Surrogate-model predictions

* Fm-3m YP(100)/Pm-3m MgPd(110) stack: ML-predicted r2SCAN+rVV10 ideal work of separation 1.45 J/m²
* P6/mmm NdGa2(0001) on P-62m Pd2Si(0001): ML-predicted r2SCAN+rVV10 ideal work of separation 2.91 J/m²
* Zr(0001)/rock salt-structured NaCl(001) interface: ML-predicted r2SCAN+rVV10 (remark: this method failed a lab check: a work of adhesion's change between two substrates) ideal work of separation 0.64 J/m²
* Pmmn Cu3Al(100) on Pm-3m TiRe(111): ML-predicted r2SCAN+rVV10 ideal work of separation 3.89 J/m²
* Cu3Au(111)/scheelite-structured PbWO4(001) interface: ML-predicted r2SCAN+rVV10 (remark: this method failed a lab check: a work of adhesion's change between two substrates) ideal work of separation 0.74 J/m²
* Cmcm ZrTe5(010)/Im-3m Ta(111) stack: ML-predicted r2SCAN+rVV10 ideal work of separation 2.17 J/m²
* Fm-3m Ir(111) on Immm K2PtS2(001): ML-predicted r2SCAN+rVV10 (remark: this method failed a lab check: work of separation) ideal work of separation 0.69 J/m²
* P-3m1 PtSe2(0001)/Pm-3m Na3OCl(100) stack: ML-predicted r2SCAN+rVV10 (remark: this method failed a lab check: work of separation) ideal work of separation 0.49 J/m²
* P63/mmc Nb2AlC(0001) on Fm-3m Li2Te(111): ML-predicted r2SCAN+rVV10 (remark: this method failed a lab check: work of separation) ideal work of separation 1.2 J/m²
* P63/mmc Co(0001) on I4/mmm TaNi2(112): ML-predicted r2SCAN+rVV10 ideal work of separation 4.19 J/m²
* I4/mcm Nb5Si3(101)/R3m MoS2(0001) stack: ML-predicted r2SCAN+rVV10 (remark: this method failed a lab check: work of separation) ideal work of separation 1.29 J/m²
* Cmcm ZrSi2(010)/P4/mmm FePt(001) stack: ML-predicted r2SCAN+rVV10 ideal work of separation 5.12 J/m²
* I4/mmm TiAl3(112)/C2/m NbSb2(10-1) stack: ML-predicted r2SCAN+rVV10 ideal work of separation 1.56 J/m²
* Cmcm CaTi2O4(001)/Pnma Ru4Si3(010) stack: ML-predicted r2SCAN+rVV10 ideal work of separation 2.15 J/m²
* C2/m Ga2O3(100)/Fddd SrN6(001) stack: ML-predicted r2SCAN+rVV10 ideal work of separation 0.51 J/m²
* I4/mmm Sr3Ti2O7(001)/Pmc2_1 AlInN2(100) [wurtzite (11-20)] stack: ML-predicted r2SCAN+rVV10 ideal work of separation 2.46 J/m²
* Immm Ti3B4(001)/Pm-3m TiRu(110) stack: ML-predicted r2SCAN+rVV10 ideal work of separation 3.75 J/m²
* P4/nmm PrOI(001) on P-4m2 HgCdTe2(001) [zincblende (100)]: ML-predicted r2SCAN+rVV10 ideal work of separation 0.18 J/m²
* P6_3/mcm Ti5Si3(10-10)/Ia-3 In2O3(110) stack: ML-predicted r2SCAN+rVV10 (remark: this method failed a lab check: work of separation) ideal work of separation 4.19 J/m²
* Fm-3m CaO(100)/P4/mbm KAlF4(001) stack: ML-predicted r2SCAN+rVV10 ideal work of separation 0.47 J/m²
* Fm-3m TiN(100) on I4/mmm Sr4As2O(001): ML-predicted r2SCAN+rVV10 (remark: this method failed a lab check: work of separation) ideal work of separation 0.69 J/m²
* P6_3/mmc AuSn(0001)/P6_3/mmc Tc(0001) stack: ML-predicted r2SCAN+rVV10 ideal work of separation 2.98 J/m²
* Pnma BaCu2S2(001) on Fm-3m Li3Sb(111): ML-predicted r2SCAN+rVV10 ideal work of separation 1.14 J/m²
* Ir(111) on LaAlO3(10−10) (rhombohedral perovskite structure): ML-predicted r2SCAN+rVV10 (remark: this method failed a lab check: a work of adhesion's change between two substrates) ideal work of separation 1.27 J/m²